Estimates, from a fitted model

Columns: ML-estimated melting point [K]; ML-estimated polycrystalline shear modulus [GPa]; ML-estimated bulk modulus [gigapascals]; ML-estimated mean atomic volume [Å^3]; ML-estimated formation enthalpy per atom [eV/atom]
Ni₁₃Fe₄ = 1659, 86, 183, 11.14, -0.10
SeOBr2 = 284, 5.4, 9.1, 27.4, -0.39
Mg₉Ru₈La₂₆ = 957, 16.8, 46.5, 29.8, -0.26
Na₂SiTe₄ = 732, 7.5, 17.2, 32.0, -0.55
Er₂Co₃Si₇Pd₄Pt₃ = 1531, 67, 172, 14.84, -0.78
monoclinic F₄Br₅ [C2/m] = 254, 5.5, 9.7, 23.6, -0.56
GeAu₅ = 890, 19.1, 131, 16.98, 0.03
PSe₂ = 663, 9.3, 15.7, 26.8, -0.16
Fe0.8924Cr0.0276O = 1584, 52, 164, 10.09, -1.50
MgP = 1467, 37.5, 62, 19.67, -0.68
TlICl₂ = 428, 5.8, 13.8, 32.9, -0.68
BaMn5 [P6/mmm] = 1277, 30.3, 52, 19.13, 0.00
cubic Zr₂Fe₃Ag [Fd3̄m] = 1613, 61, 136, 15.71, -0.21
Ag₀.₈Sb₀.₂ = 870, 20.6, 80, 18.55, 0.01
NbNi2 = 1704, 78, 202, 13.07, -0.23
hexagonal Se₇Hf₃ [P6₃/mmc] = 1713, 22.7, 35.6, 24.9, -1.41